# A fitted model's guesses for real and hypothetical materials (not first-principles results)

compound	symmetry	theory	electrical resistivity at 300 K [μΩ·cm]
Cu17S8	P2	ML-r2SCAN meta-GGA	117
K$_{2}$Au$_{3}$Sn$_{5}$	F$\bar{4}$3m	ML-r2SCAN meta-GGA	74
InZr$_{2}$S$_{3}$	P$\bar{6}$m2	ML-r2SCAN meta-GGA	83
spinel CuCrTiS$_{4}$	Imma	ML-DFT (PBEsol)	89